Estimates for ideal, clean interfaces

formula; theory; remark; result
tetragonal Hf3Si2 (100)/cubic RuAl (111); ML-estimated r²SCAN+rVV10; -; interface separation energy 5.3 J/m^2
cubic Na (110)/orthorhombic Ag2SO4 (001); ML-estimated r²SCAN+rVV10; this method failed a lab check: work of separation; interface separation energy 1.35 J/m^2
hexagonal Re (0001)/tetragonal Co2B (101); ML-estimated r²SCAN+rVV10; -; interface separation energy 5.2 J/m^2
tetragonal MgGeP2 (001)/orthorhombic FeSe2 (101); ML-estimated r²SCAN+rVV10; -; interface separation energy 1.28 J/m^2
cubic YPt2 (110)/hexagonal Ti (0001); ML-estimated r²SCAN+rVV10; -; interface separation energy 4.42 J/m^2
K (110)/Ti-ended 211 MAX-structured Ti2SC (0001); ML-estimated r²SCAN+rVV10; this method has passed no lab check, and failed one on pairs that react; work of interfacial separation per unit area 0.84 J/m^2
orthorhombic Co2Si (100)/cubic Al (111); ML-estimated r²SCAN+rVV10; -; interface separation energy 4.46 J/m^2
cubic Ti3InN (111)/hexagonal Ti3AlC2 (0001); ML-estimated r²SCAN+rVV10; -; interface separation energy 4.65 J/m^2
cubic Ti3AlC (100)/rhombohedral KHoS2 (10-14); ML-estimated r²SCAN+rVV10; this method failed a lab check: work of separation; interface separation energy 1.73 J/m^2
trigonal Co2AlSi2 (11-20)/tetragonal MoSi2 (101); ML-estimated r²SCAN+rVV10; -; interface separation energy 3.28 J/m^2
rhombohedral BaGeF6 (11-20)/orthorhombic RuAl2 (001); ML-estimated r²SCAN+rVV10; -; interface separation energy 0.52 J/m^2
I41md NbAs(001) on Pm-3m Sr3BiN(100); ML-estimated r²SCAN+rVV10; this method failed a lab check: work of separation; interface separation energy 1.72 J/m^2
cubic TbAs (100)/cubic Ir (111); ML-estimated r²SCAN+rVV10; -; interface separation energy 2.92 J/m^2
orthorhombic Ba3P4 (010)/orthorhombic SrSnO3 (001); ML-estimated r²SCAN+rVV10; -; interface separation energy 1.3 J/m^2
orthorhombic RuGa2 (010)/hexagonal Na3P (0001); ML-estimated r²SCAN+rVV10; -; interface separation energy 1.28 J/m^2
Mg (0001)/B-type pentoxide-structured Ta2O5 (110); ML-estimated r²SCAN+rVV10; this method failed a lab check: a work of adhesion's change between two substrates; work of interfacial separation per unit area 1.19 J/m^2